Surrogate-model predictions

compound & symmetry & system & functional & result \\
\hline
4H-SiC & P63mc & Pt on C's site next to interstitial H & ML-estimated HSE06 hybrid DFT & association energy ($\mathrm{Pt_{C}}^{×}$ + $\mathrm{H_{i}}^{•}$ -> ($\mathrm{Pt_{C}}$-$\mathrm{H_{i}}$)$^{•}$, energy released on pairing) 1.46 eV \\
alpha-GaN & - & Hf–Ge defect pair ($\mathrm{Hf_{Ga}}$–$\mathrm{Ge_{Ga}}$) & ML-HSE06 hybrid DFT & association energy ($\mathrm{Ge_{Ga}}^{•}$ + $\mathrm{Hf_{Ga}}^{•}$ + 2 e⁻ -> ($\mathrm{Ge_{Ga}}$-$\mathrm{Hf_{Ga}}$)$^{×}$, energy released on pairing) -0.43 eV \\
monoclinic HfO$_2$ & P2$_1$/c & Si–Na defect pair ($\mathrm{Si_{Hf}}$–$\mathrm{Na_{Hf}}$) & ML-estimated HSE06 hybrid DFT & association energy ($\mathrm{Na_{Hf}}^{•}$ + $\mathrm{Si_{Hf}}^{×}$ -> ($\mathrm{Na_{Hf}}$-$\mathrm{Si_{Hf}}$)$^{•}$, energy released on pairing) 1.44 eV \\
tetragonal SrTiO$_3$ & - & Sc–Mo defect pair ($\mathrm{Sc_{Sr}}$–$\mathrm{Mo_{Ti}}$) & ML-predicted HSE06 hybrid DFT & association energy ($\mathrm{Mo_{Ti}}^{••}$ + $\mathrm{Sc_{Sr}}^{•}$ -> ($\mathrm{Mo_{Ti}}$-$\mathrm{Sc_{Sr}}$)$^{•••}$, energy released on pairing) 0.01 eV \\
2H-WS$_2$ & - & Sn–Na defect pair ($\mathrm{Sn_{W}}$–$\mathrm{Na_{W}}$) & estimated HSE06 hybrid DFT & association energy (neutral defects, energy released on pairing) 0.89 eV \\
alpha-Al2O3 & R-3c & C on Al's site next to W on Al's site & estimated HSE06 hybrid DFT & association energy (neutral defects, energy released on pairing) 2.49 eV \\
alpha-quartz SiO2 & P3221 & Zn on Si's site next to interstitial F & ML-predicted HSE06 hybrid DFT & association energy ($\mathrm{Zn_{Si}}^{×}$ + $\mathrm{F_{i}}^{×}$ -> ($\mathrm{Zn_{Si}}$-$\mathrm{F_{i}}$)$^{×}$, energy released on pairing) 1.4 eV \\
h-BN & - & Mg–Fe defect pair ($\mathrm{Mg_{B}}$–$\mathrm{Fe_{B}}$) & ML-HSE06 hybrid DFT & association energy ($\mathrm{Fe_{B}}^{×}$ + $\mathrm{Mg_{B}}$′ -> ($\mathrm{Fe_{B}}$-$\mathrm{Mg_{B}}$)′, energy released on pairing) 0.58 eV \\
m-ZrO$_2$ & - & Na–Ti defect pair ($\mathrm{Na_{i}}$–$\mathrm{Ti_{Zr}}$) & surrogate HSE06 hybrid DFT & association energy ($\mathrm{Ti_{Zr}}$′ + $\mathrm{Na_{i}}^{•}$ -> ($\mathrm{Ti_{Zr}}$-$\mathrm{Na_{i}}$)$^{×}$, energy released on pairing) 0.68 eV \\
diamond cubic Si & - & O–O defect pair ($\mathrm{O_{i}}$–$\mathrm{O_{i}}$) & ML-HSE06 hybrid DFT & association energy (E$_F$ at midgap, energy released on pairing) 0.64 eV \\
molybdenite (MoS$_2$) & P6$_3$/mmc & Ta–In defect pair ($\mathrm{Ta_{Mo}}$–$\mathrm{In_{Mo}}$) & ML-predicted HSE06 hybrid DFT & association energy (neutral defects, energy released on pairing) -0.13 eV \\
rhombohedral perovskite LaAlO$_3$ & - & Be–Be defect pair ($\mathrm{Be_{Al}}$–$\mathrm{Be_{Al}}$) & ML-predicted HSE06 hybrid DFT & association energy ($\mathrm{Be_{Al}}^{•}$ + $\mathrm{Be_{Al}}^{•}$ -> ($\mathrm{Be_{Al}}$-$\mathrm{Be_{Al}}$)$^{••}$, energy released on pairing) 0.9 eV \\
2H-WSe$_2$ & - & Mn–H defect pair ($\mathrm{Mn_{i}}$–$\mathrm{H_{i}}$) & estimated HSE06 hybrid DFT & association energy (neutral defects, energy released on pairing) 0.91 eV \\
romarchite (SnO) & - & Y–Ag defect pair ($\mathrm{Y_{Sn}}$–$\mathrm{Ag_{Sn}}$) & ML-estimated HSE06 hybrid DFT & association energy ($\mathrm{Ag_{Sn}}$′ + $\mathrm{Y_{Sn}}^{•}$ -> ($\mathrm{Ag_{Sn}}$-$\mathrm{Y_{Sn}}$)$^{×}$, energy released on pairing) 0.31 eV \\
cubic Sc2O3 & Ia-3 & Hf on Sc's site next to interstitial K & ML-HSE06 hybrid DFT & association energy (neutral defects, energy released on pairing) 0.95 eV \\
wurtzite ZnO & - & Nb–Hf defect pair ($\mathrm{Nb_{Zn}}$–$\mathrm{Hf_{Zn}}$) & ML-predicted HSE06 hybrid DFT & association energy (E$_F$ at the VBM, energy released on pairing) -2.23 eV \\
bixbyite In$_2$O$_3$ & Ia-3 & Mg–Be defect pair ($\mathrm{Mg_{In}}$–$\mathrm{Be_{In}}$) & ML-estimated HSE06 hybrid DFT & association energy ($\mathrm{Be_{In}}^{×}$ + $\mathrm{Mg_{In}}$′ -> ($\mathrm{Be_{In}}$-$\mathrm{Mg_{In}}$)′, energy released on pairing) 0.21 eV \\
β-Si$_3$N$_4$ & P6$_3$/m & Sn–Al defect pair ($\mathrm{Sn_{Si}}$–$\mathrm{Al_{Si}}$) & ML-HSE06 hybrid DFT & association energy ($\mathrm{Al_{Si}}$′ + $\mathrm{Sn_{Si}}^{×}$ -> ($\mathrm{Al_{Si}}$-$\mathrm{Sn_{Si}}$)′, energy released on pairing) -0.09 eV \\
β-Ga$_2$O$_3$ & C2/m & Sc–I defect pair ($\mathrm{Sc_{Ga}}$–$\mathrm{I_{O}}$) & ML-predicted HSE06 hybrid DFT & association energy ($\mathrm{I_{O}}^{•••}$ + $\mathrm{Sc_{Ga}}^{×}$ + h⁺ -> ($\mathrm{I_{O}}$-$\mathrm{Sc_{Ga}}$)$^{••••}$, energy released on pairing) 0.35 eV \\
diamond-cubic Ge & Fd-3m & Cl–Ga defect pair ($\mathrm{Cl_{i}}$–$\mathrm{Ga_{Ge}}$) & surrogate HSE06 hybrid DFT & association energy ($\mathrm{Ga_{Ge}}$′ + $\mathrm{Cl_{i}}^{•}$ -> ($\mathrm{Ga_{Ge}}$-$\mathrm{Cl_{i}}$)$^{×}$, energy released on pairing) 0.68 eV \\
rutile GeO$_2$ & - & Ti–As defect pair ($\mathrm{Ti_{Ge}}$–$\mathrm{As_{Ge}}$) & estimated HSE06 hybrid DFT & association energy ($\mathrm{As_{Ge}}^{•}$ + $\mathrm{Ti_{Ge}}^{×}$ -> ($\mathrm{As_{Ge}}$-$\mathrm{Ti_{Ge}}$)$^{•}$, energy released on pairing) 0.08 eV \\
hexagonal La2O3 & P-3m1 & Ti on La's site next to interstitial Mn & estimated HSE06 hybrid DFT & association energy ($\mathrm{Ti_{La}}^{×}$ + $\mathrm{Mn_{i}}$′ -> ($\mathrm{Ti_{La}}$-$\mathrm{Mn_{i}}$)′, energy released on pairing) 0.94 eV \\
wurtzite AlN & - & S–I defect pair ($\mathrm{S_{N}}$–$\mathrm{I_{N}}$) & surrogate HSE06 hybrid DFT & association energy ($\mathrm{I_{N}}^{×}$ + $\mathrm{S_{N}}^{×}$ -> ($\mathrm{I_{N}}$-$\mathrm{S_{N}}$)$^{×}$, energy released on pairing) 0.25 eV \\
zinc-blende GaP & F-43m & I on P's site next to Se on P's site & estimated HSE06 hybrid DFT & association energy (neutral defects, energy released on pairing) 0.04 eV \\